Machine-learning estimates, not calculations

crystal & space group & case & method & remark & result \\
\hline
polar orthorhombic HfO2 & - & Br on O's site next to P on O's site & ML-HSE06 & shallow levels aren't counted & 0/-2 ionization level above the VBM 5.29 eV \\
Ge & - & mobile interstitial F in charge state +1, diamond-cubic & surrogate r2SCAN & - & migration barrier 1.2 eV \\
Al2O3 & - & interstitial Mn with charge +3, θ-phase & estimated r2SCAN & - & energy barrier for diffusion (excluding formation) 1 eV \\
4H-SiC & - & interstitial Mn atoms in the 0 charge state & ML-predicted r2SCAN & - & migration barrier 2.28 eV \\
rhombohedral YOF & - & Fe(i) in the 0 charge state & ML-r2SCAN & - & migration barrier 1.64 eV \\
CdTe & F-43m & interstitial rhenium diffusion, zinc-blende, charge +1 & ML-estimated r2SCAN & - & activation energy for migration 0.97 eV \\
zinc-blende GaAs & F-43m & nearest-neighbour pair of one N atom in place of a host As atom and Li on the Ga sublattice & ML-estimated HSE06 & shallow levels aren't counted & -1/-2 charge-state transition energy above the VBM 0.29 eV \\
2H-MoS2 & P63/mmc & complex of C replacing a Mo atom and N substituting for S & ML-HSE06 & - & binding energy (positive if they attract) (C_Mo(0) + N_S(0) → C_Mo–N_S(0)) 0.31 eV \\
monoclinic ZrO2 & - & La_Zr-Mn_Zr pair & surrogate HSE06 & shallow levels aren't counted & distance of the +1/0 level below the conduction band 4.38 eV \\
wurtzite GaN & - & Li interstitial beside Si at a N site & ML-HSE06 & - & energy lowering upon pairing, Si_N(0) + Li_i(+1) → Si_N–Li_i(+1) 0.33 eV \\
2H-AlN & - & complex of Ca replacing an Al atom and interstitial O & ML-HSE06 & shallow levels aren't counted & position of the -1/-3 level above the VBM 3.64 eV \\
2H-WS2 & P63/mmc & As on W's site next to N on S's site & ML-estimated HSE06 & - & binding energy of the neutral pair -0.15 eV \\